# Predictions of a model fitted to DFT for known or invented materials

* PrTmS₃ (space group P2₁/m, #11): ML-r2SCAN+rVV10 CBM effective mass 0.5 m_0
* MgCdSe₂ (space group P3m1, #156): ML-r2SCAN+rVV10 CBM effective mass 0.17 m_0
* C₁₅H₁₂AgN₃O₃S (space group P1̄, #2): ML-r2SCAN+rVV10 CBM effective mass 6 m_0
* C3H4F3NO (space group P21/c): ML-r2SCAN+rVV10 CBM effective mass 5 m_0
* ScSbO4 (space group Cmmm): ML-DFT-r2SCAN CBM effective mass 0.4 m_0
* K₆Ca₂Tl₈IBr₁₉ (space group P2, #3): ML-r2SCAN+rVV10 CBM effective mass 0.8 m_0
* SrCu2(SeO3)2Br2 (space group P21): ML-DFT-r2SCAN CBM effective mass 5 m_0
* MnIn2B4Pt2Se12 (space group Fd-3m): ML-DFT-r2SCAN CBM effective mass 0.4 m_0
* Sr₂Ge₅N₈ (space group Pmn2₁, #31): ML-DFT-r2SCAN CBM effective mass 0.3 m_0
* YGeF₆ (space group Immm, #71): ML-r2SCAN+U CBM effective mass 2.3 m_0
* Mg₄BAsSe₄ (space group Cm, #8): ML-r2SCAN+rVV10 CBM effective mass 0.4 m_0
* CaSn(H₂PO₂)₆ (space group R3̄, #148): ML-r2SCAN+rVV10 CBM effective mass 3 m_0